Machine-learning estimates, not calculations

Within surrogate r²SCAN+rVV10, a Hf₃Ge₂(110)/GaSe(0001) [P6₃/mmc] stack (remark: this method failed a lab check: work of separation) is found to have a work of separation of 1.16 J/m².

Within surrogate r²SCAN+rVV10, P4/mmm MnIr(101) on I-42d ZnCN2(100) (remark: this method failed a lab check: work of separation) is found to have a work of separation of 1.28 J/m².

Within surrogate r²SCAN+rVV10, a Hf₅Ge₃(101̄0)/Bi₂S₃(100) stack (remark: this method failed a lab check: work of separation) is found to have a work of separation of 2.6 J/m².

Within surrogate r²SCAN+rVV10, P-3m1 NiTe2(0001) on R-3m La2GeI2(0001) (remark: this method failed a lab check: work of separation) is found to have a work of separation of 0.24 J/m².

a Zr(101̄1)/Rb₂Se(111) stack was studied in surrogate r²SCAN+rVV10 (remark: this method failed a lab check: work of separation), where its work of separation equals 0.64 J/m².

Within surrogate r²SCAN+rVV10, Fm-3m Ir(111) on P6/mmm YCo5(0001) is found to have a work of separation of 4.89 J/m².

Within surrogate r²SCAN+rVV10, a KI(110)/AgBr(110) stack is found to have a work of separation of 0.47 J/m².

the interface between Y(0001) and GaN(101̄0) (wurtzite type) was studied in surrogate r²SCAN+rVV10 (remark: this method failed its lab check), where its work of separation equals 2.92 J/m².

Within surrogate r²SCAN+rVV10, I4/mcm W5Si3(110) on Aea2 Si2CN4(100) (remark: this method failed a lab check: work of separation) is found to have a work of separation of 2.44 J/m².

a VB₂(101̄1)/PdHg(110) stack was studied in surrogate r²SCAN+rVV10, where its work of separation equals 2.22 J/m².

a La₂Hf₂O₇(110)/rhombohedral LaAlO₃(101̄4) stack was studied in surrogate r²SCAN+rVV10, where its work of separation equals 1.1 J/m².

Within surrogate r²SCAN+rVV10, the interface between CoAl(110) and GaN(112̄0) (wurtzite type) (remark: this method failed its lab check) is found to have a work of separation of 2.09 J/m².

Within surrogate r²SCAN+rVV10, a Bi₂O₂Se(103)/cubic CsPbBr₃(110) stack is found to have a work of separation of 0.39 J/m².

Within surrogate r²SCAN+rVV10, a CoGa(111)/hexagonal Co(0001) stack is found to have a work of separation of 3.96 J/m².

a NdSe₂(100)/triclinic HfZrO₄(101) [baddeleyite (-101)] stack was studied in surrogate r²SCAN+rVV10, where its work of separation equals 1.06 J/m².

a Ru₂Si(001)/Nb₃Sn(100) stack was studied in surrogate r²SCAN+rVV10, where its work of separation equals 4.56 J/m².